Estimates, from a fitted model

Product: K₀.₅Cs₀.₅Nb₄O₆
ML-estimated volume per atom V₀: 13.08 Å^3
Input parameters for NaH₂IO: ML-estimated formation energy = -1.22 eV/atom